Task: estimate the ML-r2SCAN result for a (10-10)-oriented surface of MnTa₄Se₈ (space group P6₃/mmc).
Answer: isotropic surface stress f (tensile positive) 0.27 N/m

Q: What does ML-r2SCAN+U give for Tb₂Cu(SO₄)₂(OsO₃)₂ (space group P2)?
A: The volumetric mass density is 6.45 g/cm3.

Q: What does ML-r2SCAN give for KSr₄CeCd₄P₇ (space group R3m)?
A: The E-modulus is 76 GPa.

Q: What does ML-r2SCAN shifted to the HSE06 gap give for LiBiMo₂O₈ (space group I-4m2)?
A: The ordinary refractive index at 589 nm is 2.15.

Q: What does ML-r2SCAN+rVV10 give for Sn₄H₁₈Cl₆Hg₃N₂O₂P₂ (space group P-1)?
A: The 44 component of the elastic stiffness tensor in Voigt notation is 7.5 GPa.

Q: What does ML-r2SCAN give for RbBi(SON)4 (space group P21212)?
A: The vibrational Helmholtz free energy at 200 K is 55.6 meV/atom.

Task: estimate the ML-r2SCAN result for Sc₆Se₂S (space group C2/m).
Answer: imaginary part of the interband dielectric function at 1.5 eV 18.2

Task: estimate the ML-HSE06 result for CsCuIn₂S₄ (space group P-31m).
Answer: refraction index 2.34

Q: What does ML-r2SCAN give for MgCa₂SnS (space group P4/mmm)?
A: The imaginary part of the interband dielectric function at 0.75 eV is 3.84.

Task: estimate the ML-r2SCAN result for NaAgF₄ (space group I4/mcm).
Answer: centroid of the phonon DOS 258 cm^-1

Q: What does ML-r2SCAN give for U₄Zr₅C₉ (space group I4/mmm) (remark: probably metallic, and in good metals electrons carry most of the heat)?
A: The theoretical minimum κ_L is 1.22 W/(m K).

Q: What does ML-r2SCAN shifted to the HSE06 gap give for potassium hexafluorotantalate(V) (space group P-31c)?
A: The ordinary refractive index at 589 nm is 1.47.

Task: estimate the ML-HSE06 result for Ba2Li3OsF17 (space group P21/m).
Answer: sub-gap reflectivity R 0.0487

Task: estimate the ML-r2SCAN + spin-orbit coupling result for CsMgAs (space group P4/nmm).
Answer: k-linear spin-splitting coefficient of the valence band 0.0000 eV Å

Task: estimate the ML-r2SCAN result for Ti₂MnRh₂AgSn₂ (space group P-4m2).
Answer: electronic density of states N(E_F) with SO coupling 0.501 per eV per atom

Q: What does ML-r2SCAN with HSE06 band edges give for Ti2N on Si(110), with segregated Sr (remark: this method failed a lab check)?
A: The Schottky barrier height for holes is 0.74 eV.